Neural-network predictions (not first-principles results):

* ZnTiO3 [R-3], Fe on Zn's site: ML-r2SCAN with HSE06 band edges (remark: further charges may be stable) ε(+/0) − E_v 3.06 eV